* Se<sub>2</sub>TaAl (Fm-3m, #225), Al_Ta–Ta_Al double antisite, charge: 0: ML-r2SCAN meta-GGA energy to exchange two nearby atoms 0.98 eV
* Hf<sub>2</sub>Ga/AlAs (001) interface: ML-r2SCAN with HSE06 band edges (remark: this method failed a lab check) electron barrier 0.73 eV
* AgHg<sub>2</sub>AlTe<sub>4</sub> (I-42m, #121): ML-r2SCAN+rVV10 electron effective mass 0.065 electron masses
* TlScW2O8 (P-3m1), (0001) surface: ML-r2SCAN+rVV10 ionization energy 7.51 eV
* scheelite-type SrZnF<sub>4</sub> (001) on a cubic GaAs (111)B substrate: ML-r2SCAN+rVV10 (remark: this method failed a lab check) work of separation 0.67 J/m²
* GdF2 (P6/mmm), (10-10) surface: ML-r2SCAN meta-GGA work function 2.77 eV
* trigonal BaSb<sub>2</sub>O<sub>6</sub> (10-11) on tetragonal ZrO<sub>2</sub> (001): ML-r2SCAN+rVV10 with HSE06 band edges valence offset (film less substrate) -0.33 eV
* non-crystalline Si<sub>25</sub>Ba<sub>10.1</sub>Al<sub>3.9</sub>O<sub>51.2</sub>N<sub>9.8</sub>: ML-r2SCAN meta-GGA (remark: a learned potential made the glass) static dielectric constant 8.5